| formula | space group | theory | remark | highest phonon wavenumber at q = 0 (without LO–TO splitting) [cm^-1] |
|---|---|---|---|---|
| NiC3 | R-3m | ML-DFT (r2SCAN) | without LO-TO splitting | 1624 |
| Ni3Cr2Mn2O12 | Pnma | ML-r²SCAN+U | without LO-TO splitting | 819 |
| Nb2CuO6 | C2 | ML-hybrid DFT (HSE06) | without LO-TO splitting | 876 |
| CaFeSnP3O12 | R3c | ML-r²SCAN+U | without LO-TO splitting | 1233 |